Estimates, from a fitted model

For each compound: ML-estimated Debye temperature [K]; ML-estimated melting point [K]; ML-estimated thermal conductivity [W/m·K]; ML-estimated α_L [10⁻⁶/K]
MnGeCl₆ | 190 494 1.28 23
Ce₀.₃Ho₀.₇ | 150 1317 8.0 9
Tl(PdSe)2 [I4/mmm] | 160 978 7.9 21
In₅Er₃O₁₂ | 420 2233 6.7 8
Co₁.₂₅Ge₀.₈₅Si₀.₁₅ | 420 1248 8.1 13
Eu₃Rb₅Sb₁₈ | 150 928 0.95 23
SrPdCd | 200 1072 42.4 19
Ne0.75Pr0.25 | 130 245 12.8 33
CeCu₀.₄Te₁.₂Se₀.₈ | 210 1540 1.08 14
Fe₄ScAs₂ | 330 1411 6.1 14
MoGe [P213] | 490 1827 10.1 9
Pd₂LaSb₇ | 220 1137 7.3 14
Ti₀.₂W₀.₈ | 360 2893 70 5.8
KCu2O3 | 300 1197 4.89 21
FeErAl | 300 1370 9.1 12
Mn₂HoIn₄ | 250 1203 14.3 17
IrMnSr₂O₆ | 360 1859 2.43 10
TaSi₀.₉₇AgGe₀.₀₃ [Ima2, #46] | 330 1781 9.2 10
Fe₃BaAs₃O₁₂ | 380 1333 2.61 9
BiCu₅Ce | 260 1225 7.7 15
V₄FeNb₉ | 310 2018 19.2 8
Bi2PdRh | 180 1094 20.6 13
MgSmSb | 280 1743 2.81 14
V₂Ce | 180 1264 10.1 6.4